Predictions of a model fitted to DFT:

With ML-r2SCAN with HSE06 band edges, we obtain for Cl on O's site in ScTaO4 (P2/c) (remark: further charges may be stable) a transition level ε(+1/0) measured from the VBM of 4.73 eV. With ML-HSE06 with spin–orbit coupling, we obtain for the interface of AlAs$_{1-x}$P$_{x}$ (x = 0.375) with In$_{x}$Al$_{1-x}$P (x = 0.125) (substrate: Ge(110)) (remark: this method failed a lab check) a valence band offset E$_{v}$(AlAs$_{0.625}$P$_{0.375}$) − E$_{v}$(In$_{0.125}$Al$_{0.875}$P) of 0.19 eV. With ML-HSE06, we obtain for $\mathrm{As_{S}}$ in NbS$_{3}$ (niobium trisulphide) (P$\bar{1}$) (remark: further charges may be stable) a transition level ε(+1/0) measured from the VBM of 0.50 eV. With ML-r2SCAN, we obtain for SrGeTeO$_{6}$ (P312) (at 300 K) a phonon thermal conductivity of the isotopically pure crystal of 10.2 W/(m K). Calculations on amorphous Ge46Li37Al17 oxynitride with 36% N with ML-r2SCAN (remark: a learned potential made the glass) yield an ε(0) of 9.5. Calculations on neutral $\mathrm{V_{Ni}}$ in NiPtZn$_{2}$ (P4/mmm) (Ni-rich) with ML-r2SCAN yield a formation energy E$_{f}$ of 0.84 eV. Calculations on the (0001) surface plane of BaMg$_{3}$Zr$_{12}$Ni$_{2}$Mo$_{2}$ (P$\bar{6}$m2) with ML-RPBE yield a RPBE adsorption energy of O of -2.65 eV. Calculations on InSn metallic glass (atomic ratio In:Sn = 83:17) with ML-r2SCAN+rVV10 (remark: a learned potential made the glass) yield a formation energy relative to the pure elements of 0.00 eV per atom. With ML-r2SCAN+rVV10, we obtain for the (011) surface plane of C$_{7}$H$_{12}$N$_{12}$O$_{4}$S (P$\bar{1}$) (from the bulk band edges) an ionization potential of 6.41 eV. Calculations on AgMg(110) on La2SiO5(−101) (X1 oxyorthosilicate structure) with ML-r2SCAN+rVV10 (remark: this method failed a lab check) yield a work of separation (WoS) of 0.95 J/m2. Calculations on XeF$_{2}$(110) (I4/mmm)/BaZrO$_{3}$(110) (Pm$\bar{3}$m) with ML-r2SCAN+rVV10 with HSE06 band edges yield a valence band offset E$_{v}$(XeF$_{2}$) − E$_{v}$(BaZrO$_{3}$) of -0.90 eV. Calculations on amorphous Nd2O3 on InAs with ML-r2SCAN with hybrid band edges (remark: a learned potential made the glass; this method failed a lab check; 4f levels left out) yield a conduction band discontinuity (Nd$_{2}$O$_{3}$ minus InAs) of 2.98 eV. With ML-HSE06 with spin–orbit coupling, we obtain for the interface of CdS$_{0.0625}$Se$_{0.3125}$Te$_{0.625}$ with Cd$_{x}$Mg$_{1-x}$Se (x = 0.875) (substrate: AlSb(110)) (remark: this method failed a lab check) a valence band offset E$_{v}$(CdS$_{0.0625}$Se$_{0.3125}$Te$_{0.625}$) − E$_{v}$(Cd$_{0.875}$Mg$_{0.125}$Se) of 0.76 eV. With ML-r2SCAN with HSE06 band edges, we obtain for $\mathrm{V_{Sc}}$ in AcScUO$_{6}$ (P$\bar{3}$1c) (in the growth that favours it most) (remark: further charges may be stable) an E$_{form}$ (E$_{F}$ at midgap) of 3.74 eV. With ML-r2SCAN with hybrid band edges, we obtain for the a-Y$_{0.9}$Pr$_{0.1}$O$_{1.5}$/4H-SiC insulator-semiconductor interface (remark: a learned potential made the glass; this method failed a lab check; 4f levels left out) a conduction band discontinuity (Y$_{0.9}$Pr$_{0.1}$O$_{1.5}$ minus 4H-SiC) of -0.17 eV. With ML-HSE06 with spin–orbit coupling, we obtain for the interface of Si with In$_{x}$Ga$_{1-x}$As (x = 0.9375) (substrate: Si$_{0.75}$Ge$_{0.25}$(001)) (remark: this method failed a lab check) a conduction band offset E$_{c}$(In$_{0.9375}$Ga$_{0.0625}$As) − E$_{c}$(Si) of -0.11 eV. Calculations on a bilayer of Co$_{2}$Te$_{3}$ with ML-r2SCAN+rVV10 (remark: this method failed a lab check) yield an interlayer separation energy of 0.606 J/m2. With ML-r2SCAN, we obtain for Na4Hf8As9P3O48 (I-42m) a high-frequency dielectric constant of 3.21. Calculations on the (120) surface plane of SrLa$_{4}$Pb$_{2}$GaBi (C2/m) with ML-r2SCAN yield a specific surface energy of 0.77 J/m2. Calculations on the (001) surface plane of KGaBr$_{4}$ (potassium tetrabromogallate) (Pnma) (from the bulk band edges) with ML-r2SCAN+rVV10 yield an ionization potential of 7.47 eV. Calculations on Mn$_{6}$Sb$_{2}$P$_{2}$PbO$_{16}$ (C2/m) with ML-r2SCAN+U (remark: without LO-TO splitting) yield an ω$_{max}$(Γ) of 1046 1/cm. Calculations on the (11$\bar{2}$4) surface plane of Ti$_{2}$RhPdAl$_{2}$ (P$\bar{6}$m2) with ML-r2SCAN yield a specific surface energy of 1.84 J/m2. With ML-r2SCAN, quasi-harmonic to first order, we obtain for Hf3PN2 (Immm) an α$_{V}$/3 at 300 K (r2SCAN) of 7.1 ppm/°C. Calculations on RuAl$_{2}$(111) (Fddd)/AgCl(110) (Fm$\bar{3}$m) with ML-r2SCAN+rVV10 with HSE06 band edges yield a valence band offset E$_{v}$(RuAl$_{2}$) − E$_{v}$(AgCl) of 2.15 eV.